# A fitted model's guesses for known or invented materials

ML-r2SCAN predicts that CaNiPu2N4 (Cmcm) has an unscreened plasma frequency of 1.25 eV. ML-r2SCAN gives trigonal intermetallic FeCu2Zn6 (No. 164) an unscreened plasma frequency of 5.30 eV.